To the reader: each result here is what a machine-learned model estimates the named functional would give, not a calculation or measurement. Some random noise has been added.

With the ML-DFT-HSE06 functional, the binding energy Eb (positive means attraction) for neutral defects for interstitial Au next to interstitial Cl in diamond-cubic Ge (Fd-3m) works out to about 1.2 eV.
For reference, the ML-DFT-HSE06 pair binding energy for neutral defects (isolated defects minus complex) for the fluorine–oxygen complex (Fᵢ–Oᵢ) in zincblende SiGe (an ordered alloy) is 1.30 eV.
With the ML-DFT-HSE06 functional, the association energy for neutral pair from neutral constituents (positive if bound) for Se on Ge's site next to interstitial Ag in diamond-cubic Ge (Fd-3m) works out to 0.80 eV.
Turning to niobium in an interstitial position paired with boron replacing germanium (Nb_{i}–B_{Ge}) in zinc-blende SiGe (ordered mixed crystal), the ML-DFT-HSE06 E_bind (neutral pair from neutral constituents, positive means attraction) amounts to about 1.2 eV.
If you need the binding energy E_b for neutral pair from neutral constituents (positive if bound) for tellurium on a lattice site complexed with palladium on a lattice site in diamond cubic elemental silicon, ML-DFT-HSE06 gives 2.12 eV.
The table lists the ML-DFT-HSE06 interstitial detachment energy (cost of moving the added interstitial far from the cluster, all species neutral) for interstitial vanadium added to a vacancy decorated with one Se on adjacent substitutional sites in elemental silicon as about 2.77 eV.
Question: For the La_Ge–Be_Ge center in α-germanium, what is the binding energy E_b for neutral pair from neutral constituents (positive if bound) in ML-DFT-HSE06? Answer: about 1.1 eV.
Note that the ML-DFT-HSE06 incremental interstitial binding energy for the vacancy-centred Mg3V cluster in diamond-cubic germanium (Fd-3m) with one Au atom in an interstitial position attached (remark: all defects neutral) is 3.7 eV.
Result for a defect pair of Sn on the Ge site and Nb on the Ge site (SnGe–NbGe) in zinc-blende Si0.5Ge0.5 (ordered alloy), ML-DFT-HSE06 level, binding energy E_b for neutral pair from neutral constituents (energy released on pairing): 0.7 eV.
